Estimated by a model fitted to DFT

estimated DFT-HSE06 predicts that substitutional Pt neighboring substitutional Ag in diamond cubic Si (Fd-3m, No. 227) has a binding energy Eb (neutral pair from neutral constituents, positive if bound) of 1.54 eV.